Neural-network predictions for possibly hypothetical materials:

At the ML model of the study of adsorption in HSE06+D4 (starting from r2SCAN+rVV10's structures) level, the (120) facet of STe4Zn5 (I-4) shows an E_ads(O) from HSE06+D4 of 1.90 eV. At the ML-RPBE level, the (0001) surface of La2Fe3Ge (P63/mmc) shows a RPBE Ead(CO) of -2.00 eV. According to ML-RPBE, the (10-11) surface of ZrNb8 (R-3) has an energy of chlorine adsorption with the revised Perdew–Burke–Ernzerhof (RPBE) functional of -2.30 eV. At the ML-r²SCAN level, the (30-31) facet of IrScZr (P-62m) shows a nitrogen adsorption energy calculated with the r²SCAN functional of -2.84 eV. At the ML-r²SCAN level, the (0001) facet of Fe5Ge3 (P63/mcm) shows a hydrogen adsorption energy calculated with the r²SCAN functional of -0.53 eV. According to ML-RPBE, the (011) facet of AuNd2P3 (Pnma) has a RPBE Ead(CO) of -0.46 eV. At the ML-r²SCAN level, the (1-10) surface of Ba4In2RhSbO12 (P1) shows an oxygen adsorption energy calculated with the r²SCAN functional of 2.07 eV. According to ML-RPBE, the (100) facet of Al3Ni5 (Cmmm) has a RPBE Ead(OH) of -0.51 eV. At the ML model of the study of adsorption in HSE06+D4 (starting from r2SCAN's structures) level, the (001) facet of C12H16N4NiO4S (C2/c) shows an energy of adsorption of NH3 from the D4-corrected HSE06 hybrid functional of -0.91 eV. According to ML-r²SCAN, the (01-14) facet of C3N3Y2Zr4 (P-3m1) has a hydrogen adsorption energy calculated with the r²SCAN functional of -0.61 eV. According to ML-RPBE, the (100) facet of O16V7Zn (P-4) has an energy of oxygen adsorption with the revised Perdew–Burke–Ernzerhof (RPBE) functional of 0.39 eV. According to ML-r²SCAN, the (10-10) surface of Ta3PtC2 (P63/mmc) has a CH3 adsorption energy (r2SCAN) of -0.16 eV. According to ML-RPBE, the (001) facet of InMgRh (C2) has a RPBE Ead(OH) of -0.64 eV. At the ML model of the study of adsorption in HSE06 (starting from r2SCAN's structures) level, the (10-10) surface of Y6FeSn2 (P-62m) shows a ΔE_F* (HSE06) of -3.29 eV. According to ML-RPBE, the (13-1) facet of Cr2FeHf2Ta4V (C2/m) has an energy of chlorine adsorption with the revised Perdew–Burke–Ernzerhof (RPBE) functional of -2.34 eV. At the ML model of the study of adsorption in HSE06 (starting from r2SCAN's structures) level, the (001) facet of calcium metaphosphate (CaP2O6) (C222) shows an OH adsorption energy (HSE06) of 2.17 eV. According to an ML model of the study of adsorption in HSE06 (starting from r2SCAN's structures), the (011) facet of MoSi2Ti (Pnma) has a ΔE_Cl* (HSE06) of -1.81 eV. At the ML-RPBE level, the (110) facet of CoMoV2 (Fm-3m) shows an energy of hydrogen adsorption with the revised Perdew–Burke–Ernzerhof (RPBE) functional of -0.73 eV. According to ML-RPBE, the (010) facet of Ag5W (Cmmm) has a RPBE Ead(OOH) of 3.88 eV. At the ML-RPBE level, the (20-1) facet of Al3GaO8Pa (C2/m) shows a RPBE Ead(CO) of -0.40 eV. According to ML-r²SCAN, the (010) surface of MnTaTe5 (Cmcm) has a NH3 adsorption energy (r2SCAN) of -0.35 eV. At the ML-RPBE level, the (001) surface of Mg2GaSn3 (P4/mmm) shows an energy of hydrogen adsorption with the revised Perdew–Burke–Ernzerhof (RPBE) functional of 0.40 eV. According to an ML model of the study of adsorption in HSE06 (starting from r2SCAN's structures), the (210) surface of Sc2Ge (Pnma) has a ΔE_O* (HSE06) of -3.67 eV. According to ML-RPBE, the (110) facet of O7Ta6 (Fm-3m) has an energy of hydrogen adsorption with the revised Perdew–Burke–Ernzerhof (RPBE) functional of -0.90 eV.